ML estimates for possibly hypothetical materials.

* barium diselenide in I-42m: ML-vdW-DF-cx energy of formation -1.39 eV per atom
* SiGeIr<sub>3</sub>Ru<sub>3</sub> in R-3m: ML-r2SCAN energy of formation -0.21 eV per atom
* Y<sub>6</sub>PTe<sub>3</sub>Se<sub>2</sub> in P4/mmm: ML-r2SCANh energy of formation -1.85 eV per atom
* Cr<sub>16</sub>MnSi in Pmma: ML-r2SCAN energy of formation 0.00 eV per atom
* Ca4Rh2CuZn in P-6m2: ML-r2SCAN+rVV10 energy of formation -0.29 eV per atom
* Hf<sub>2</sub>Cr<sub>3</sub>Si<sub>4</sub> in P2<sub>1</sub>/c: ML-LDA energy of formation -0.64 eV per atom
* Ba<sub>4</sub>Mg<sub>3</sub>Al<sub>2</sub> in P-3m1: ML-r2SCAN energy of formation -0.08 eV per atom
* BaCa<sub>6</sub>Nb<sub>2</sub>V<sub>3</sub>S<sub>4</sub>N<sub>7</sub> in P2<sub>1</sub>: ML-r2SCAN energy of formation -1.57 eV per atom
* Sc<sub>11</sub>P<sub>3</sub>Se<sub>7</sub> in P2<sub>1</sub>: ML-r2SCAN energy of formation -1.74 eV per atom
* ordered Ga<sub>0.5</sub>Al<sub>0.5</sub>Sb in I-42d: ML-r2SCAN energy of formation -0.23 eV per atom
* Co<sub>6</sub>Sn<sub>4</sub>AsSe<sub>11</sub>S<sub>4</sub> in R3m: ML-r2SCAN+rVV10 energy of formation -0.38 eV per atom
* GaVSiO<sub>5</sub> in Pnma: ML-r2SCAN energy of formation -2.55 eV per atom
* Fr<sub>3</sub>LaSc<sub>2</sub>O<sub>6</sub> in C2/m: ML-r2SCAN energy of formation -2.75 eV per atom
* TlCr(SO4)2 in P-1: ML-r2SCAN+U+rVV10 energy of formation -1.70 eV per atom
* Ga<sub>2</sub>Pd<sub>3</sub>PbAu<sub>3</sub> in Fmmm: ML-r2SCAN energy of formation -0.29 eV per atom
* PdPt<sub>2</sub>Sn<sub>4</sub> in P6<sub>3</sub>/m: ML-r2SCAN energy of formation -0.46 eV per atom